| Formula | Space group | System | Theory | Defect formation energy [eV] |
|---|---|---|---|---|
| HgGa2S2 | P-3m1 | neutral S vacancy, S-rich | ML-r2SCAN+rVV10 | 2.67 |
| Zr2IrAl3 | R-3m, no. 166 | neutral iridium vacancy (VIr), at the Ir-rich extreme | ML-r²SCAN | 3.79 |
| Sn4As6P2S21O7 | P21/c, no. 14 | neutral oxygen vacancy (VO), at the O-rich extreme | ML-r²SCAN | 2.66 |
| Cs7Na2Al13BiAu6 | Cm, no. 8 | neutral cesium vacancy (VCs), at the Cs-rich extreme | ML-r²SCAN | 1.24 |
| ZrTi2Ni4Sb4 | I-42m | neutral Ti vacancy, Ti-rich | ML-r2SCAN+rVV10 | 3.72 |
| Na3Sr3SbAs2 | P-62m, no. 189 | neutral sodium vacancy (VNa), at the Na-rich extreme | ML-r2SCAN+rVV10 | 1.54 |
| In2BTaO6 | R3, no. 146 | neutral oxygen vacancy (VO), at the O-rich extreme | ML-r²SCAN | 4.58 |
| BiIn3Te6 | P21/m | neutral Bi vacancy, Bi-rich | ML-r²SCAN | 1.14 |